Estimates from a network trained on simulations.

AuLa3Ru (space group Pmmm) by ML-r2SCAN => predicted bandgap 0.00 eV
Zr3RhAu2Ga3 (space group P-62m) by ML-r2SCAN => predicted bandgap 0.00 eV
La3SSe2 (space group P-3m1) by ML-r2SCAN => predicted bandgap 0.00 eV
Be2NbB4O3 (space group P4/mbm) by ML-r2SCAN => predicted bandgap 0.00 eV